# Properties predicted by machine learning for known or invented materials (not calculations)

an ML model of a dielectric-dependent hybrid with spin–orbit coupling predicts that the junction between BaSnO<sub>3</sub> and SrZrO<sub>3</sub>, (001) orientation, at the in-plane lattice constant of BaSn<sub>0.5</sub>Ge<sub>0.5</sub>O<sub>3</sub> (remark: this method failed a lab check) has a conduction-band edge of SrZrO<sub>3</sub> above that of BaSnO<sub>3</sub> of 2.56 eV.
an ML model of a dielectric-dependent hybrid with spin–orbit coupling predicts that β-Al0.25Ga1.75O3/β-Al0.75In0.5Ga0.75O3 on β-Al0.75In0.25GaO3(001) (remark: this method failed a lab check) has a conduction-band edge of β-Al<sub>0.75</sub>In<sub>0.5</sub>Ga<sub>0.75</sub>O<sub>3</sub> above that of β-Al<sub>0.25</sub>Ga<sub>1.75</sub>O<sub>3</sub> of -0.13 eV.
an ML model of a dielectric-dependent hybrid with spin–orbit coupling gives the junction between PbZrO<sub>3</sub> and Sr<sub>0.5</sub>Pb<sub>0.5</sub>TiO<sub>3</sub>, (001) orientation, at the in-plane lattice constant of PbHfO<sub>3</sub> (remark: this method failed a lab check) a conduction-band edge of Sr<sub>0.5</sub>Pb<sub>0.5</sub>TiO<sub>3</sub> above that of PbZrO<sub>3</sub> of -0.86 eV.
an ML model of a dielectric-dependent hybrid with spin–orbit coupling gives the junction between β-(Al<sub>0.75</sub>In<sub>0.25</sub>)<sub>2</sub>O<sub>3</sub> and β-(Al<sub>0.25</sub>Ga<sub>0.75</sub>)<sub>2</sub>O<sub>3</sub>, (−201) orientation, at the in-plane lattice constant of β-In<sub>0.25</sub>Ga<sub>1.75</sub>O<sub>3</sub> (remark: this method failed a lab check) a conduction-band edge of β-Al<sub>0.5</sub>Ga<sub>1.5</sub>O<sub>3</sub> above that of β-Al<sub>1.5</sub>In<sub>0.5</sub>O<sub>3</sub> of -0.73 eV.
an ML model of a dielectric-dependent hybrid with spin–orbit coupling predicts that La0.5Y0.5Al0.25Sc0.75O3/NaSbO3 on LaAl0.75Lu0.25O3(001) (remark: this method failed a lab check) has a conduction-band edge of NaSbO<sub>3</sub> above that of La<sub>0.5</sub>Y<sub>0.5</sub>Al<sub>0.25</sub>Sc<sub>0.75</sub>O<sub>3</sub> of -3.65 eV.
an ML model of a dielectric-dependent hybrid with spin–orbit coupling predicts that β-Al1.5In0.25Ga0.25O3/β-AlGaO3 on β-Ga2O3(−201) (remark: this method failed a lab check) has a conduction-band edge of β-AlGaO<sub>3</sub> above that of β-Al<sub>1.5</sub>In<sub>0.25</sub>Ga<sub>0.25</sub>O<sub>3</sub> of -0.20 eV.
an ML model of a dielectric-dependent hybrid with spin–orbit coupling gives the junction between KTaO<sub>3</sub> and LaAlO<sub>3</sub>, (001) orientation, at the in-plane lattice constant of LaInO<sub>3</sub> (remark: this method failed a lab check) a conduction-band edge of LaAlO<sub>3</sub> above that of KTaO<sub>3</sub> of 1.43 eV.
an ML model of a dielectric-dependent hybrid with spin–orbit coupling predicts that the junction between BaSnO<sub>3</sub> and CaHfO<sub>3</sub>, (001) orientation, at the in-plane lattice constant of SrHf<sub>0.5</sub>Ti<sub>0.5</sub>O<sub>3</sub> (remark: this method failed a lab check) has a conduction-band edge of CaHfO<sub>3</sub> above that of BaSnO<sub>3</sub> of 3.44 eV.
an ML model of a dielectric-dependent hybrid with spin–orbit coupling predicts that the junction between SrZr<sub>0.5</sub>Ti<sub>0.5</sub>O<sub>3</sub> and KTaO<sub>3</sub>, (001) orientation, at the in-plane lattice constant of SrTiO<sub>3</sub> (remark: this method failed a lab check) has a conduction-band edge of KTaO<sub>3</sub> above that of SrZr<sub>0.5</sub>Ti<sub>0.5</sub>O<sub>3</sub> of -0.87 eV.
an ML model of a dielectric-dependent hybrid with spin–orbit coupling predicts that the junction between LaAl<sub>0.5</sub>In<sub>0.5</sub>O<sub>3</sub> and YScO<sub>3</sub>, (001) orientation, at the in-plane lattice constant of SrTiO<sub>3</sub> (remark: this method failed a lab check) has a conduction-band edge of YScO<sub>3</sub> above that of LaAl<sub>0.5</sub>In<sub>0.5</sub>O<sub>3</sub> of 0.47 eV.
an ML model of a dielectric-dependent hybrid with spin–orbit coupling gives the junction between Ba<sub>0.5</sub>Ca<sub>0.5</sub>ZrO<sub>3</sub> and BaZrO<sub>3</sub>, (001) orientation, at the in-plane lattice constant of LaLuO<sub>3</sub> (remark: this method failed a lab check) a conduction-band edge of BaZrO<sub>3</sub> above that of Ba<sub>0.5</sub>Ca<sub>0.5</sub>ZrO<sub>3</sub> of -0.20 eV.
an ML model of a dielectric-dependent hybrid with spin–orbit coupling gives the junction between LaGaO<sub>3</sub> and NaSbO<sub>3</sub>, (001) orientation, at the in-plane lattice constant of AgSbO<sub>3</sub> (remark: this method failed a lab check) a conduction-band edge of NaSbO<sub>3</sub> above that of LaGaO<sub>3</sub> of -3.07 eV.